Estimates for ideal, clean interfaces

We ran ML-r2SCAN+rVV10 on P4/mmm CoPt(101) on Cmcm CaTi2O4(010) and found that its work of separation is 2.3 J m-2. When Cmcm YGe(111) on Pm-3m ZrRu(100) is calculated with ML-r2SCAN+rVV10, the work of separation is 3.46 J m-2. We ran ML-r2SCAN+rVV10 on CaO2H2(0001) covered by Mo2N(001) (remark: this method failed a lab check: work of separation) and found that its work of separation is 0.74 J m-2. When TaSe3(001) covered by Y2C3(110) is calculated with ML-r2SCAN+rVV10, the work of separation is 2.19 J m-2.